ML estimates (not simulated directly)

formula	space group	functional	specific isochoric heat capacity cv at T = 298 K [J/(g K)]
Ca15 O16 Os1	Cmcm	ML-DFT-r2SCAN	0.63
Y4PdTe2Se	P2/m	ML-r2SCAN+rVV10	0.24